# Machine-learning estimates for possibly hypothetical materials (not first-principles results)

## TaTl<sub>5</sub>WSeS<sub>7</sub> (#2)
ML-r2SCAN+rVV10 results
bulk modulus: 19.3 GPa